Estimates for ideal, clean interfaces

TiN(100) with a TmIn3(100) overlayer | estimated r2SCAN+rVV10 | work of separation W_sep: 1.38 J/m^2
Mg(10-10) with a Mo2C(111) overlayer | estimated r2SCAN+rVV10 | work of separation W_sep: 2.66 J/m^2
VRh3(111) with a hexagonal NbN(10-10) overlayer | estimated r2SCAN+rVV10 | work of separation W_sep: 2.86 J/m^2
Fddd BaAu2P4(001) on P63/mmc BN(0001) | estimated r2SCAN+rVV10 | work of separation W_sep: 0.3 J/m^2
Ca2Ge(001) with a rhombohedral Ga2O3(10-11) overlayer | estimated r2SCAN+rVV10 | work of separation W_sep: 2.11 J/m^2
P42/mnm TaO2(100) on Pm-3m LaCd(110) | estimated r2SCAN+rVV10 | work of separation W_sep: 1.45 J/m^2
Ir(110) with a NbAu2(11-20) overlayer | estimated r2SCAN+rVV10 | work of separation W_sep: 4.66 J/m^2
CoSn2(101) with a cubic TaN(100) overlayer | estimated r2SCAN+rVV10 | work of separation W_sep: 1.73 J/m^2
I4/mmm TiH2(112) on P4/mmm NbRu(101) | estimated r2SCAN+rVV10 | work of separation W_sep: 4.01 J/m^2
Ti(0001) bonded to TaC(001) (rock salt structure) | estimated r2SCAN+rVV10 (remark: this method has passed no lab check, and failed one on pairs that react) | work of separation W_sep: 3.95 J/m^2
Na(110) bonded to BaWO4(101) (scheelite structure) | estimated r2SCAN+rVV10 (remark: this method failed a lab check: a work of adhesion's change between two substrates) | work of separation W_sep: 0.52 J/m^2
Im-3m Na(110) on C2/c CaAl4O7(100) | estimated r2SCAN+rVV10 (remark: this method failed a lab check: work of separation) | work of separation W_sep: 0.71 J/m^2
Ti2Se(010) with a TaO2(110) overlayer | estimated r2SCAN+rVV10 | work of separation W_sep: 2.09 J/m^2
Pt(001) bonded to CdF2(110) (fluorite structure) | estimated r2SCAN+rVV10 (remark: this method failed a lab check: a work of adhesion's change between two substrates) | work of separation W_sep: 1.07 J/m^2
PdSi(111) with a TbZn(110) overlayer | estimated r2SCAN+rVV10 | work of separation W_sep: 2.82 J/m^2
Pm-3m TbZn(110) on P2/c ZnWO4(010) | estimated r2SCAN+rVV10 (remark: this method failed a lab check: work of separation) | work of separation W_sep: 1.99 J/m^2